K₄AuHCl₂ (P2/m, monoclinic) was studied in ML-r2SCAN+rVV10, where its effective mass of electrons equals 0.66 m_0.

Within ML-r2SCAN+rVV10, the (213̄0) facet of lanthanum beryllium vanadium sulfide (La₃BeVS₇) (P6₃, hexagonal) is found to have an E_surf of 0.91 J m⁻².

Mg in an interstitial position (Mgᵢ) in AsS₂ (P2₁, monoclinic) (at the defect's most favorable μ limit) was studied in ML-r2SCAN+rVV10 with HSE06 band edges (remark: further charges may be stable), where its defect formation energy E^f for a mid-gap Fermi level equals 2.01 eV.

Within ML-r2SCAN with HSE06's shift, non-crystalline Nb₀.₆Si₀.₃₄Zr₀.₀₆Ox (remark: a learned potential made the glass; this method failed a lab check) is found to have an estimated band gap energy by the Tauc method of 4.40 eV.

Within ML-r2SCAN+rVV10 with HSE06 band edges, Fm-3m Pd(111) on P3121 GeO2(10-11) (remark: this method failed a lab check) is found to have a ΦBn of 1.82 eV.

Within ML-r2SCAN with HSE06's shift, non-crystalline zirconium oxynitride (ZrO₀.₇₀₆N₀.₈₆₃) (remark: a learned potential made the glass; this method failed a lab check) is found to have an estimated band gap energy by the Tauc method of 2.88 eV.

The (121) facet of TlHTe (Pbca, orthorhombic) was studied in ML-r2SCAN+rVV10, where its ionisation energy equals 4.74 eV.

Within ML-HSE06 with spin–orbit coupling, a ZnₓCd₁₋ₓSe (x = 0.5)/ZnₓMg₁₋ₓSe (x = 0.9375) heterostructure on a (001) GaSb substrate (remark: this method failed a lab check) is found to have a valence band offset Ev(first layer) − Ev(second layer) of -0.13 eV.

Within ML-r2SCAN+rVV10 with HSE06 band edges, an indium vanadate (011)/cubic gallium nitride (110) stack is found to have a valence band offset Ev(film) − Ev(substrate) of -1.79 eV.

non-crystalline Al₀.₄₇Mg₀.₂₇Si₀.₁₄Ca₀.₁₂Ox was studied in ML-r2SCAN (remark: a learned potential made the glass), where its ε(0) equals 8.6.

Within ML-r2SCAN+rVV10 with HSE06 band edges, the Pt₃Sn(111)–matlockite-structured bismuth oxychloride (001) interface is found to have a ΦBn of 0.36 eV.

Within an ML model of a learned potential, amorphous Al46Si34Ti20 oxynitride with 25% N is found to have a volumetric mass density of 3.01 g/cc.